Estimated by a model fitted to DFT

Vacancy-assisted As on N sites (with V_N) in the -1 charge state in AlN in P63mc (wurtzite) was studied in ML-estimated r2SCAN, where its migration energy equals 4.96 eV.